{"compound": "AlMo₃B₄", "space_group": "No. 166", "method": "ML-r2SCAN", "permittivity at 633 nm (ε1)": 7.2}
{"compound": "CaCuZnSi2", "space_group": "I-4m2", "method": "ML-r2SCAN", "permittivity at 633 nm (ε1)": 6.7}